Machine-learning estimates, not calculations

ML-estimated r2SCAN+rVV10 gives the hexagonal niobium nitride (101̄0)/tungsten diboride (0001) interface a separation work of 4.5 J/m2.
ML-estimated r2SCAN+rVV10 predicts that the LaPd₃(100)/lithium nitride (101̄0) interface (remark: this method failed a lab check: work of separation) has a separation work of 1.6 J/m2.
ML-estimated r2SCAN+rVV10 predicts that P42/mnm TaO2(100) on Fm-3m SnTe(100) (remark: this method failed a lab check: work of separation) has a separation work of 0.4 J/m2.
ML-estimated r2SCAN+rVV10 gives La(111) on Ni2B(112) (CuAl2 structure) (remark: this method has passed no lab check, and failed one on pairs that react) an ideal work of separation (W_sep) of 3.6 J/m2.
ML-estimated r2SCAN+rVV10 gives the scandium oxysulfide (0001)/boron arsenide (111)B interface a separation work of 1.3 J/m2.
ML-estimated r2SCAN+rVV10 predicts that the yttrium phosphide (100)/titanium monoboride (210) interface has a separation work of 2.2 J/m2.
ML-estimated r2SCAN+rVV10 predicts that Fm-3m LiBr(100) on Fm-3m CaO(100) has a separation work of 0.4 J/m2.
ML-estimated r2SCAN+rVV10 predicts that the ErMg(100)/Hf₂N₂S(0001) interface (remark: this method failed a lab check: work of separation) has a separation work of 2.6 J/m2.